K₂Tc(BO₃)₂ [R3̄m, no. 166] was studied in ML-r2SCAN meta-GGA, where its static relative permittivity equals 8.
Within ML-r2SCAN meta-GGA, BaLaTaO₅ [P2₁/c, no. 14] is found to have a static relative permittivity of 28.